Surrogate-model predictions

When Fm-3m Ir2P(111) on P63/mcm Zr5Al3C(10-11) is calculated with estimated r2SCAN+rVV10, the work of separation is 4.03 J/m².

When HfSiO4 (110) (I41/amd) grown on CuCrO2 (1-102) (R-3m) is calculated with estimated r2SCAN+rVV10, the work of separation is 1.16 J/m².

We ran estimated r2SCAN+rVV10 on Y3Ge5 (010) (Fdd2) grown on Rh (100) (Fm-3m) and found that its work of separation is 4.02 J/m².

We ran estimated r2SCAN+rVV10 on Sc4C3 (110) (I-43d) grown on Cu2ZnGeS4 (110) (I-42m) and found that its work of separation is 2.96 J/m².